Output of a DFT surrogate for materials that may not exist (not calculations):

At the ML-r2SCAN level, La8Rh5Au [No. 82] shows a bulk modulus of 60 GPa.
At the ML-r2SCAN+rVV10 level, Sc6TeSe5 [No. 12] shows a bulk modulus of 85 GPa.
At the ML-r2SCAN level, Y2WIrSi2C [No. 8] shows a bulk modulus of 151 GPa.
At the ML-PBEsol level, Zr2O3 [No. 55] shows a bulk modulus of 229 GPa.
According to ML-r2SCAN, BaCa2Mg [No. 139] has a bulk modulus of 15.9 GPa.
At the ML-r2SCAN level, PdMn3Ti4O14 [No. 148] shows a bulk modulus of 212 GPa.
At the ML-r2SCAN level, HgMg4Te5 [R3m] shows a bulk modulus of 38.7 GPa.
At the ML-r2SCAN level, Ni2AuIn2 [P4/mbm] shows a bulk modulus of 129 GPa.